Please note that all values here are machine-learned estimates of the indicated method's results, not actual calculations or measurements. Some random noise has been added.

Note that the estimated r2SCAN interfacial dopant segregation energy for the amorphous Sc0.9Hf0.1O1.55/Si(001) interface with interstitial Cl (remark: an idealized interface; a learned potential made the glass) is -6.49 eV.
System: Nb at an interstitial site at the interface between Os and SiGe(001) (remark: an idealized interface); functional: estimated r2SCAN; best-site segregation energy: about -2.2 eV.
Within estimated r2SCAN, the energy of segregation (dopant at the optimal interface site minus dopant in the semiconductor) for one C atom in place of a host Ge atom at the amorphous Ga2O3/Ge(001) interface (remark: an idealized interface; a learned potential made the glass) comes to -1.0 eV.
With the estimated r2SCAN functional, the dopant segregation energy (positive if the dopant prefers the semiconductor interior to every interface site) for the Mo3Ge/Si(111) interface with the Co_i defect (remark: an idealized interface) works out to -2.46 eV.
With the estimated r2SCAN functional, the segregation energy (energy change on moving the dopant from inside the semiconductor to its most stable interface site) for Zn substituting for Si located at the Si(110)/PtTe2 boundary (remark: an idealized interface) works out to about -1.75 eV.
For a system consisting of substitutional N on the Si site at the junction of V3Pd and Si(111) (remark: an idealized interface), the estimated r2SCAN segregation energy (best interface site versus semiconductor bulk, negative values favour pile-up) is -2.07 eV.
Using estimated r2SCAN, we find that the segregation energy for one Al atom in place of a host Si atom sitting between the TiSb film and the SiGe(001) surface (remark: an idealized interface) is about -1.2 eV.
Entry for the Al-on-Si substitution at the interface of Pb on Si(111) (remark: an idealized interface): estimated r2SCAN interface segregation energy (referenced to the dopant inside the semiconductor, negative if the best interface site attracts it) = -1.1 eV.
Estimated r2SCAN predicts the dopant segregation energy for an interface between Y2Au and Si(001) containing the Ga_Si substitutional defect (remark: an idealized interface) to be -1.48 eV.
The segregation energy (best interface site versus semiconductor bulk, negative values favour pile-up) that estimated r2SCAN assigns to an interface between Yb and Si(001) containing an extra Zr atom between lattice sites (remark: an idealized interface) is -0.56 eV.
The segregation energy (best interface site versus semiconductor bulk, negative values favour pile-up) obtained with estimated r2SCAN for Zn occupying one Si site at the ScIn3/Si(001) interface (remark: an idealized interface) is -1.97 eV.
For the segregation energy per atom (most stable interface position minus a position inside the semiconductor) for one Ag atom in an interstitial position at the Si(111) face beneath a layer of Sc2Pt (relaxed from COD 2106085) (remark: an idealized interface), the estimated r2SCAN value is -1.16 eV.
